Machine-learning estimates, not calculations

RhTe (10-11) (P63/mmc) deposited on Hf5Si3 (0001) (P63/mcm) by ML-predicted r2SCAN+rVV10 → work of separation 3.75 J/m2
Nb4O5 (101) (P42/nmc) deposited on IrSi (101) (Pnma) by ML-predicted r2SCAN+rVV10 → work of separation 2.74 J/m2
Nb3Au (111) (Pm-3n) deposited on TaB (111) (Cmcm) by ML-predicted r2SCAN+rVV10 → work of separation 4.57 J/m2
P63/m Ti3Se4(10-10) on Pmc21 AlGaN2(100) [wurtzite (11-20)] by ML-predicted r2SCAN+rVV10 (remark: this method failed a lab check: work of separation) → work of separation 1.24 J/m2